Surrogate-model predictions

estimated HSE06 run on β-Ga2O3, F_i interstitial beside Cd at a Ga site (remark: shallow levels aren't counted) finished: transition level for +1/0 relative to the VBM = 0.41 eV
surrogate HSE06 run on wurtzite BeO, interstitial N paired with an extra O atom between lattice sites at nearest-neighbour distance finished: binding energy (positive if they attract) (N_i(-1) + O_i(-2) → N_i–O_i(-3)) = -0.04 eV
ML-estimated HSE06 run on wurtzite AlN (P63mc), vacant Al site as a nearest neighbour of K on the Al sublattice finished: association energy for K_Al(-2) + v_Al(0) → K_Al–v_Al(-2) = 1.74 eV
ML-predicted HSE06 run on ferroelectric orthorhombic HfO2, interstitial H next to interstitial N (remark: shallow levels aren't counted) finished: +3/+2 level relative to the VBM = 1.67 eV